Surrogate-model predictions

monoclinic hafnia, substitutional beryllium on the hafnium site complexed with a carbon interstitial (Be_{Hf}–Cᵢ) by ML-predicted HSE06 (remark: shallow levels aren't counted) -> E(-1/-2) - E_VBM 4.03 eV
corundum (aluminum oxide), substitutional iron on the aluminum site complexed with substitutional titanium on the aluminum site (Fe_{Al}–Ti_{Al}) by ML-predicted HSE06 (remark: shallow levels aren't counted) -> E(-1/-2) - E_VBM 6.75 eV